Calculated results with some random noise added

| Crystal | Space group | Case | Functional | Result |
|---|---|---|---|---|
| monoclinic Ga2O3 | - | C–F defect pair (CO–FO) | approximate DFT-HSE06 | association energy (C_O^{×} + F_O^{•} -> (C_O–F_O)^{•}, positive if bound) 0.12 eV |
| wurtzite AlN | P63mc | O on N's site next to Sc on Al's site | approximate DFT-HSE06 | association energy (E_F at the CBM, positive if bound) 0.57 eV |
| 4H-SiC | P6_3mc | N–vacancy defect pair (NC–VC) | approximate DFT-HSE06 | association energy (E_F at midgap, positive if bound) 0.25 eV |
| diamond cubic Si | - | In–S defect pair (InSi–SSi) | approximate DFT-HSE06 | association energy (neutral defects, positive if bound) 2.66 eV |